{"compound": "amorphous silicon boron yttrium oxide (Si0.5B0.32Y0.18O1.75)", "method": "ML-r2SCAN with HSE06's shift", "remark": "a learned potential made the glass; this method failed a lab check", "estimated Tauc band gap [eV]": 6.8}
{"compound": "a-(Zr0.84Si0.16)O2", "method": "ML-r2SCAN with HSE06's shift", "remark": "a learned potential made the glass; this method failed a lab check", "estimated Tauc band gap [eV]": 5.2}
{"compound": "a-(Sn0.72Si0.22Ti0.06)O2", "method": "ML-r2SCAN with HSE06's shift", "remark": "a learned potential made the glass; this method failed a lab check", "estimated Tauc band gap [eV]": 2.9}
{"compound": "amorphous tantalum aluminum hafnium oxide (Ta0.59Al0.25Hf0.16O2.17)", "method": "ML-r2SCAN with HSE06's shift", "remark": "a learned potential made the glass; this method failed a lab check", "estimated Tauc band gap [eV]": 4.8}